README: all listed values are machine-learned estimates of what the stated method would give and should not be cited as calculations or measurements. Some random noise has been added.

With ML-HSE06, the neutral-interstitial binding energy for Pt at an interstitial site added to the vacancy-centred GaV cluster in germanium is 4.1 eV.
Within the ML-r2SCAN approximation, the relaxed work of separation (impurity left on the energetically preferred surface) for a film of Y(0001) on rock salt-type HfC(001) with an amount of F equivalent to 1 ML at the interface (remark: not checked against measurements) takes the value about 1.44 J/m2.
Question: For the Yb3Si5/SiGe(001) interface with Te substituting for Si (remark: an idealized interface), what is the energy of segregation (dopant at the optimal interface site minus dopant in the semiconductor) in ML-r2SCAN? Answer: about -2.4 eV.
Note that the ML-r2SCAN dopant segregation energy for a substitutional Mg atom sitting between the Er film and the Si(110) surface (remark: an idealized interface) is -4.37 eV.
We report the ML-r2SCAN relaxed interfacial work of separation for Co(0001) deposited over C at 3.1 atoms per nm² on corundum-type In2O3(01-12) (remark: not checked against measurements) as about 1.62 J/m².
ML-r2SCAN work of separation for the interface between Au(001) and bixbyite-type Sc2O3(110) containing 5.9e14 S atoms per square centimetre (remark: not checked against measurements): 0.1 J/m2.
Checked the ML-HSE06 pair binding strength (energy by which the neutral pair lies below its separate neutral constituents) for H occupying one O site as a nearest neighbour of Si on the O sublattice in tetragonal SrTiO3 and got -0.71 eV.
Turning to the Bi_Si substitutional defect and Ni on the Si sublattice side by side in silicon (remark: all defects neutral), the ML-HSE06 binding energy amounts to 1.61 eV.
In this work, the interface segregation energy (lowest-energy interface site minus semiconductor bulk site) for S on the Ge sublattice located at the Ge(110)/Tl boundary (remark: an idealized interface) at the ML-r2SCAN level is about -2.34 eV.
At the ML-HSE06 level, the pair binding energy (neutral charge states, negative if unbound) for a single Bi atom replacing Ga adjacent to N occupying one O site in Ga2O3 (C2/m) is about 3.1 eV.
The value we adopt for the ML-r2SCAN impurity-modified work of separation of rock salt-type TiC(110) covered first with Al at a coverage of 2/3 ML and then with NiAl(110) (remark: not checked against measurements) is about 2.3 J/m².
The short answer is that the ML-r2SCAN interfacial work of separation (both surfaces relaxed, impurity retained by the one that binds it more strongly) for Ni(001) on zinc blende-type SiC(110) with 9.3e14 atoms/cm² of N between them (remark: not checked against measurements) is about 2.38 J/m².
The short answer is that the ML-HSE06 pair binding energy (neutral charge states, negative if unbound) for a vacant Si site in the first coordination shell of O on the Ge sublattice in SiGe (F-43m) is 1.66 eV.
